Estimated by a model fitted to DFT

Calculations on the B interstitial, q = +3 in YF3 [Pnma] (orthorhombic) with ML-r2SCAN yield a diffusion barrier of 1.09 eV.